Approximate values: calculated results with some random noise added.

For a B–Ge defect pair ($\mathrm{B_{Si}}$–$\mathrm{Ge_{Si}}$) in alpha-quartz silica, the approximate PBE0 binding energy (positive if they attract) (B_Si(+1) + Ge_Si(0) → B_Si–Ge_Si(+1)) is 0.09 eV.
Checked the approximate HSE06 hybrid DFT binding energy (positive if they attract) (Fermi level at the conduction band's bottom) for an In–Sn defect pair ($\mathrm{In_{Ga}}$–$\mathrm{Sn_{Ga}}$) in wurtzite gallium nitride and got 0.09 eV.
The value we adopt for the approximate r2SCAN meta-GGA binding energy (positive if they attract) (Y_Al(0) + Zn_Al(0) → Y_Al–Zn_Al(0)) of an Y–Zn defect pair ($\mathrm{Y_{Al}}$–$\mathrm{Zn_{Al}}$) in sapphire (alumina) is about -0.4 eV.
In the case of Ga on Sn's site next to Ga on Sn's site in α-SnO (P4/nmm), the binding energy (positive if they attract) (Fermi level at the valence band's top) from approximate HSE06 hybrid DFT is 0.95 eV.
The approximate HSE06 hybrid DFT number for the binding energy (positive if they attract) (Ba_Hf(-2) + H_i(+1) → Ba_Hf–H_i(-1)) of a Ba–H defect pair ($\mathrm{Ba_{Hf}}$–$\mathrm{H_{i}}$) in monoclinic hafnium oxide is 1.14 eV.
The binding energy (positive if they attract) (Nb_Ti(+1) + H_i(+1) → Nb_Ti–H_i(+2)) that approximate HSE06 hybrid DFT assigns to a Nb–H defect pair ($\mathrm{Nb_{Ti}}$–$\mathrm{H_{i}}$) in rutile titanium dioxide (remark: sensitive to the host's soft mode) is about -0.2 eV.
For a C–Mg defect pair ($\mathrm{C_{As}}$–$\mathrm{Mg_{Ga}}$) in zinc-blende gallium arsenide (F$\bar{4}$3m), we find the approximate HSE06 hybrid DFT binding energy (positive if they attract) (Fermi level at the valence band's top) to be about -0.36 eV.
If you need the binding energy (positive if they attract) (Fermi level at mid-gap) for an Al–Si defect pair ($\mathrm{Al_{La}}$–$\mathrm{Si_{La}}$) in hexagonal lanthanum oxide, approximate HSE06 hybrid DFT gives -0.1 eV.
This section concerns a vacancy–H defect pair ($\mathrm{V_{Al}}$–$\mathrm{H_{i}}$) in α-alumina (R$\bar{3}$c) (remark: v_Al can rearrange into a lower defect), whose binding energy (positive if they attract) (v_Al(-2) + H_i(+1) → v_Al–H_i(-1)) in approximate HSE06 hybrid DFT is 2.30 eV.
For a La–H defect pair ($\mathrm{La_{Al}}$–$\mathrm{H_{i}}$) in sapphire (alumina) (remark: the host may rearrange around La_Al–H_i(+3)), the binding energy (positive if they attract) (Fermi level at the valence band's top) at the approximate HSE06 hybrid DFT level of theory is about 0.12 eV.
